Surrogate-model predictions

## zinc-blende ZnSe, substitutional Ti on the Zn site directly beside Ca at a site normally held by Zn
ML-predicted HSE06 results
defect-pair binding energy for Ca_Zn(0) + Ti_Zn(0) → Ca_Zn–Ti_Zn(0): 0.1 eV

## zinc-blende InP, interstitial N directly beside the Y_In substitutional defect
ML-estimated HSE06 results
binding energy (positive if they attract) (Y_In(0) + N_i(0) → Y_In–N_i(0)): 0.36 eV

## 4H-SiC, substitutional As on the Si sublattice paired with substitutional Cr on the C sublattice
estimated HSE06 results
fixed-charge binding energy (q = +3): -0.68 eV

## SiGe, ordered as zinc blende (the real alloy is random), B_Si-Li_Si complex
surrogate HSE06 results
binding energy (positive if they attract) (B_Si(-1) + Li_Si(0) + h⁺ → B_Si–Li_Si(0)): 0.41 eV

## beta-Ga2O3 in C2/m, N_O-Ta_Ga complex
surrogate HSE06 results
energy lowering upon pairing, N_O(0) + Ta_Ga(+2) → N_O–Ta_Ga(+2): -0.18 eV

## 2H-MoS2, complex of an extra, interstitial cobalt atom and an extra, interstitial hydrogen atom
ML-estimated HSE06 results
binding energy for Co_i(+1) + H_i(+1) → Co_i–H_i(+2): -0.25 eV

## wurtzite GaN in P63mc, first-neighbour pair formed by Cu at a site normally held by Ga and Fe at a site normally held by Ga
ML-estimated HSE06 results
Fermi-level-dependent binding energy at mid-gap: 0.28 eV

## bixbyite indium oxide in Ia-3, defect pair of a vanadium interstitial defect and Sc substituting for In
ML-estimated HSE06 results
E_b for neutral defects (isolated defects minus complex): 0.26 eV

## rutile TiO2, interstitial Fe atom as a nearest neighbour of W at a site normally held by Ti
estimated HSE06 results
neutral-state association energy: 0.28 eV

## wurtzite BeO, K_i defect with Na at an interstitial site as its nearest neighbour
ML-predicted HSE06 results
binding energy (positive if they attract) (K_i(+1) + Na_i(-1) → K_i–Na_i(0)): 1.78 eV

## HfZrO4 in Pc, Al_Zr-V_O pair, an ordered alloy
ML-estimated HSE06 results
complex binding energy for total charge -3: -0.25 eV

## w-AlN, complex of Ca on the Al site and Sr at an Al site
ML-predicted HSE06 results
pair binding energy at total charge -1: 0.24 eV

## zinc-blende GaAs in F-43m, Mo_Ga-Fe_i pair
ML-estimated HSE06 results
binding energy (positive if they attract) (Fermi level at the valence band's top): -0.36 eV

## monoclinic ZrO2, Sn_Zr substitutional defect and an extra F atom between lattice sites side by side
estimated HSE06 results
equilibrium binding energy at mid-gap: 0.09 eV

## wurtzite ZnO, Lu at a site normally held by Zn directly beside the Ge_Zn substitutional defect
surrogate HSE06 results
binding energy (positive if they attract) (Ge_Zn(+2) + Lu_Zn(+1) → Ge_Zn–Lu_Zn(+3)): -0.84 eV

## monoclinic HfO2, complex of a B atom occupying a Hf site and N in place of one O atom
estimated HSE06 results
defect-pair binding energy for B_Hf(-2) + N_O(-1) → B_Hf–N_O(-3): -0.26 eV